Surrogate-model predictions for materials that may not exist (not calculations).

crystal; functional; remark; electron barrier [eV]
WN (10-10) [P-6m2]/CaSe (100) [Fm-3m], coincidence cell 2; ML-r²SCAN+rVV10 with HSE06 band edges; this method failed a lab check; 2.24